Surrogate-model predictions

| formula | method | remark | work of separation [J m⁻²] |
|---|---|---|---|
| AuCu3-type TmIn3(100) grown on α2-Ti3Al(10-10) | estimated r²SCAN+rVV10 | - | 2.91 |
| hexagonal Tb(10-10) grown on monoclinic YNbO4(010) | estimated r²SCAN+rVV10 | this method failed a lab check: work of separation | 1.56 |
| cubic Si(100) grown on cubic SrSe(100) | estimated r²SCAN+rVV10 | - | 0.58 |
| orthorhombic Hf3AlN(010) grown on C15 NdPt2(110) | estimated r²SCAN+rVV10 | - | 4.23 |
| TiAl(101) in contact with molybdenum disilicide-structured MoSi2(101) | estimated r²SCAN+rVV10 | this method has passed no lab check, and failed one on pairs that react | 3.46 |
| cubic NiMnSb(110) grown on cubic YB6(110) | estimated r²SCAN+rVV10 | - | 2.73 |
| α-Ti3AlC2(0001) grown on hexagonal TaSi2(10-10) | estimated r²SCAN+rVV10 | - | 3.98 |
| Pnma PdGe(101) on Pnma PtSi(011) | estimated r²SCAN+rVV10 | - | 2.16 |
| hcp Tl(0001) grown on cubic VH2(110) | estimated r²SCAN+rVV10 | - | 1.23 |
| cubic HfPdSn(110) grown on rhombohedral InSe(0001) | estimated r²SCAN+rVV10 | - | 0.82 |
| bcc Mo(110) grown on trigonal Sb2Te(0001) | estimated r²SCAN+rVV10 | - | 2.06 |
| cubic K2SiF6(110) grown on trigonal Si3N4(10-10) | estimated r²SCAN+rVV10 | - | 1.15 |
| P42/mnm Ti2N(110) on P42/mnm RuO2(100) | estimated r²SCAN+rVV10 | - | 6.85 |
| bcc Ta(110) grown on orthorhombic Cu2GeTe3(121) | estimated r²SCAN+rVV10 | - | 2.79 |
| tetragonal Sn(101) grown on hexagonal Sr(10-10) | estimated r²SCAN+rVV10 | - | 1.69 |
| cubic TiN(100) grown on pyrochlore La2Sn2O7(100) | estimated r²SCAN+rVV10 | this method failed a lab check: work of separation | 1.63 |
| cubic NiAl(111) grown on orthorhombic ZrPtGe(001) | estimated r²SCAN+rVV10 | - | 4.41 |
| monoclinic Nb2Se(100) grown on fluorite-type NiSi2(110) | estimated r²SCAN+rVV10 | - | 1.93 |
| P4/mmm Ba2Nb5O9(001) on Pm-3m LaPd3(100) | estimated r²SCAN+rVV10 | - | 2.6 |
| TiSi2(010) [Cmcm] grown on cubic Li3Sb(100) | estimated r²SCAN+rVV10 | this method failed a lab check: work of separation | 1.4 |
| Ir(001) on MgSiN2(100) (β-NaFeO2 structure) | estimated r²SCAN+rVV10 | this method failed its lab check | 2.88 |
| CuPd(110) in contact with fluorite-structured SrF2(111) | estimated r²SCAN+rVV10 | this method failed a lab check: a work of adhesion's change between two substrates | 0.58 |
| Im-3m W(110) on P63/mcm Hf5Ge3(0001) | estimated r²SCAN+rVV10 | - | 4.27 |
| Sn(100) in contact with X1 oxyorthosilicate-structured La2SiO5(−101) | estimated r²SCAN+rVV10 | this method failed a lab check: a work of adhesion's change between two substrates | 0.52 |
| C2/m ZnV2O6(10-1) on I4/mmm Ba2ZrO4(110) | estimated r²SCAN+rVV10 | - | 0.96 |
| hexagonal TaB2(10-11) grown on orthorhombic Rh2S3(001) | estimated r²SCAN+rVV10 | this method failed a lab check: work of separation | 1.95 |
| NiAl(110) in contact with cubic perovskite-structured SrVO3(110) | estimated r²SCAN+rVV10 | this method has passed no lab check, and failed one on pairs that react | 1.05 |
| cubic LuS(100) grown on orthorhombic InPO4(011) | estimated r²SCAN+rVV10 | this method failed a lab check: work of separation | 2.23 |
| cubic ScPd3(100) grown on hexagonal LaZn5(0001) | estimated r²SCAN+rVV10 | - | 3.49 |
| P-31m CaSb2O6(10-12) on Fm-3m MgS(100) | estimated r²SCAN+rVV10 | - | 0.95 |
| hexagonal Ti(10-10) grown on tetragonal TaO2(110) | estimated r²SCAN+rVV10 | - | 4.28 |
| P6/mmm YGa2(10-11) on Pnma IrSi(010) | estimated r²SCAN+rVV10 | - | 2.84 |